Surrogate-model predictions

Formula  Functional  Remark  Work of separation [J/m²]
hexagonal WN(10-10)/hexagonal Ho(10-10) stack  ML-estimated r2SCAN+rVV10  -  3.49
Cu3Au(111) on Ti-ended Ti2AlN(0001) (211 MAX structure)  ML-estimated r2SCAN+rVV10  this method has passed no lab check, and failed one on pairs that react  4.27
monoclinic Nb6C5(11-1)/tetragonal V3S(101) stack  ML-estimated r2SCAN+rVV10  -  4.19
hexagonal Ti2GaN(0001)/trigonal Mg4Nb2O9(0001) stack  ML-estimated r2SCAN+rVV10  this method failed a lab check: work of separation  3.04
Fd-3m LaPt2(110) on I4/mcm V5Si3(110)  ML-estimated r2SCAN+rVV10  -  3.5
monoclinic MoTe2(001)/orthorhombic PdSi(111) stack  ML-estimated r2SCAN+rVV10  -  1.01
cubic Mo(110)/trigonal CaMg2Sb2(0001) stack  ML-estimated r2SCAN+rVV10  this method failed a lab check: work of separation  1.84
rhombohedral KDyS2(10-14)/cubic BaSnO3(100) stack  ML-estimated r2SCAN+rVV10  -  1.82
orthorhombic W2C(101)/hexagonal Er(0001) stack  ML-estimated r2SCAN+rVV10  -  4.28
cubic Cu(111)/tetragonal NbP(103) stack  ML-estimated r2SCAN+rVV10  -  2.95
orthorhombic Cu2HgSiSe4(010)/cubic HgF2(111) stack  ML-estimated r2SCAN+rVV10  -  0.72
Im-3m Ta(110) on Fd-3m LaPt2(111)  ML-estimated r2SCAN+rVV10  -  3.44
hexagonal MoC(11-20)/cubic SrZrO3(100) stack  ML-estimated r2SCAN+rVV10  this method failed a lab check: work of separation  1.77
cubic ScNi2(100)/hexagonal Ti3Se4(11-20) stack  ML-estimated r2SCAN+rVV10  -  1.98
tetragonal Nb3B2(111)/tetragonal CuAu(110) stack  ML-estimated r2SCAN+rVV10  -  3.66
cubic NdCd(111)/trigonal Ta2N(11-2-1) stack  ML-estimated r2SCAN+rVV10  -  2.77
orthorhombic Cr3C(011)/tetragonal Sn(110) stack  ML-estimated r2SCAN+rVV10  -  2.92
hexagonal Hf5Si3(10-10)/orthorhombic SrTa2O6(100) stack  ML-estimated r2SCAN+rVV10  this method failed a lab check: work of separation  2.15
cubic NdHg(110)/cubic ScPt3(100) stack  ML-estimated r2SCAN+rVV10  -  3.35
Pnnm Zr2Se(100) on I4/mmm Ba2ZrO4(110)  ML-estimated r2SCAN+rVV10  this method failed a lab check: work of separation  1.03
orthorhombic YGe(001)/tetragonal MnPt(001) stack  ML-estimated r2SCAN+rVV10  -  2.68
P-3m1 TiSe2(0001) on R-3m CdCl2(0001)  ML-estimated r2SCAN+rVV10  this method failed a lab check: work of separation  0.22
orthorhombic YAlO3(100)/cubic BP(110) stack  ML-estimated r2SCAN+rVV10  -  1.53
orthorhombic Nb5B6(010)/tetragonal Hf2Si(101) stack  ML-estimated r2SCAN+rVV10  -  4.34